compound; symmetry; theory; estimated bandgap [eV]
rubidium magnesium fluoride (RbMgF3); Cmcm; ML-r2SCAN+rVV10; 7.5
Ir6Ga2Sb; P-62m; ML-DFT-r2SCAN; 0.0